Estimates, from a fitted model

Each compound, then its ML-estimated dielectric constant
Ho3In5O12: 12
Ba2YbNb0.99Cr0.01Ce0.018O6.04 (Fm-3m, cubic): 35
Sr5Ta3.7Nb0.3O15: 35
Ba3SmNb3O12: 43
Sr2TaGdO6: 28
NaCa2ClO2: 10
CaSc12O19: 19
NaTl3Br3Cl: 21
GaO6TaTi: 36
SrTeCO5: 10
Sr2TiMoRh0.12O5.88: 31
EuGe6N9: 13
PdBr: 10
SiSn2O4: 11
Ir3Ti2(PbO3)5: 90
HoTiSbO6: 19